Neither calculated nor measured, every value below is a machine-learned model's estimate of what the named method would find. Some random noise has been added.

The ML-r2SCAN number for the solute segregation energy (energy with the dopant at its preferred interface site less that with it in the semiconductor) of interstitial Pt at the Ge(001) face beneath a layer of amorphous Sc0.9Si0.1O1.55 (remark: an idealized interface; a learned potential made the glass) is -1.3 eV.
We consider the complex formed when an interstitial Ag atom joins a vacant site bordered by two Te in substitutional positions in germanium (remark: all defects neutral), for which the ML-HSE06 interstitial-to-cluster binding energy is 2.47 eV.
With exchange and correlation described by ML-HSE06, the binding energy (neutral pair relative to its separate neutral parts, positive if bound) for Si (Fd-3m) with a substitutional Pt atom sitting right next to Bi occupying one Si site is 1.44 eV.
Applied to silicon containing one Mn atom in an interstitial position attached to a vacancy decorated with two N on adjacent substitutional sites, ML-HSE06 gives the trapping energy (energy released when the neutral cluster binds one more neutral interstitial) as 1.9 eV.
Going by ML-r2SCAN, the energy of segregation (dopant at the optimal interface site minus dopant in the semiconductor) for one Fe atom in an interstitial position at the boundary between Si(111) and a film of NbGe2 (CrSi2 type) (remark: an idealized interface) should be about -2.1 eV.
Based on ML-HSE06, the pairing energy (isolated neutral defects minus neutral pair, positive if bound) for the 1NN complex of an interstitial Al atom with W on the Al sublattice in wurtzite AlN is estimated at about -0.2 eV.
The ML-r2SCAN+rVV10 data give the relaxed work of separation (impurity left on the energetically preferred surface) for an overlayer of Re(0001) on molybdenum disilicide-type MoSi2(001) with C impurities at 9.8e14 cm⁻² at the buried interface (remark: this method has passed no lab check, and failed one on pairs that react) as about 3.43 J/m².
The ML-HSE06 value of the incremental interstitial binding energy for the Pt_i defect bound to a single Sn4V defect in Si (Fd-3m) (remark: all defects neutral) is 1.45 eV.
For the Li_Si substitutional defect in the first coordination shell of Be on a host lattice site in silicon, the binding energy (drop in energy from two distant neutral defects to one neutral pair) at the ML-HSE06 level of theory is about 1.6 eV.
The value we adopt for the ML-HSE06 binding energy (drop in energy from two distant neutral defects to one neutral pair) of an extra C atom between lattice sites immediately neighbouring As on the O sublattice in BeO is 2.56 eV.
System: an extra F atom between lattice sites immediately neighbouring substitutional Br on the O site in BeO (P63mc); functional: ML-HSE06; pair dissociation energy (energy needed to split the neutral pair into isolated neutral defects): 5.10 eV.
Entry for F occupying one N site adjacent to Au at a site normally held by Ga in wurtzite GaN: ML-HSE06 pair binding energy (energy of the isolated neutral defects minus that of the neutral pair) = about 4.1 eV.
Property: work of separation (relaxed separated slabs minus the joined interface, per unit area, with the impurity on its preferred side); system: Pd(001) in contact with rutile-type RuO2(101) across an interface containing 13.0 atoms of Mg per square nanometre (remark: not checked against measurements); ML-r2SCAN value: about 2.20 J/m².
The defect-pair binding energy that ML-HSE06 assigns to SiGe, ordered as zinc blende (the real alloy is random) with the Pd_Ge substitutional defect sitting right next to N on the Ge sublattice (remark: all defects neutral) is 0.92 eV.
